Properties predicted by machine learning for real and hypothetical materials:

tetragonal Ba2CrWO6 (I4/mmm) | ML-r²SCAN+U | separation of the two highest valence bands in the VBM spin channel 1.223 eV
orthorhombic SnTeS (P212121) | ML-DD-r²SCANH with spin-orbit coupling | offset of the lowest direct gap above the band gap computed with DD-r²SCANH 0.047 eV
BeCaB2O5 (Pbca) | ML-r²SCAN + spin-orbit coupling | bandgap (r2SCAN, SOC included) 6.37 eV
triclinic Fr7CsY4I21Br3 (P-1) | ML-HSE06 | estimated smallest direct gap 2.68 eV
tetragonal LaTlIn3Au3O12 (I41/a) | ML-r2SCAN | zero-point energy correction 59.3 meV atom⁻¹
tetragonal GaScP2 (I-42d), 300 K | ML-r2SCAN | ρc_v 1.64 MJ/(m³ K)
Fm-3m Pt(111) on Pm-3m TiRe(110) | ML-r²SCAN+rVV10 | interfacial contact potential 1.05 eV
monoclinic ScGeS3 (P21/c) | ML-r2SCAN | Pugh's ratio B/G 1.87
orthorhombic Zn2MgSbP (Cmc21), 300 K | ML-r²SCAN+rVV10 | tunnelling contribution as a percentage of thermal conductivity 10.6
orthorhombic SrAl10Fe7Ni (Pmmm) | ML-r2SCAN | lowest plasmon energy 16.7 eV
rhombohedral ScPd6In8 (R-3) | ML-r2SCAN | lowest plasmon energy 11.8 eV
monoclinic VMn5Ga6 (C2/m) | ML-r2SCAN | spin polarization ratio at the Fermi level -10 %